compound & symmetry & method & mean phonon frequency [cm-1] \\
\hline
Mg$_3$Se$_2$Te$_2$Zn & P$\bar{1}$, no. 2 & ML-r2SCAN+rVV10 & 165 \\
zirconium triselenide & P2$_1$/m, no. 11 & ML-r2SCAN+rVV10 & 154 \\
Na2SiO3 & P212121 & ML-r2SCAN meta-GGA & 405 \\
Ba2Dy2O2S3 & C2/m & ML-r2SCAN+rVV10 & 203 \\